Surrogate-model predictions

| formula | functional | work of interfacial separation [J m-2] |
|---|---|---|
| BaSb2O6(11-20) [P-31m] with an OsSb2(010) [Pnnm] overlayer | ML-r²SCAN+rVV10 | 1.15 |
| CuGaS2(110) [I-42d] with a Sc2S3(001) [Fddd] overlayer | ML-r²SCAN+rVV10 | 1.23 |
| LaRu2(111) [Fd-3m] with a LaRh2(111) [Fd-3m] overlayer | ML-r²SCAN+rVV10 | 3.34 |
| Pm-3m TiIr3(100) on P42/n Zr3Si(100) | ML-r²SCAN+rVV10 | 5.44 |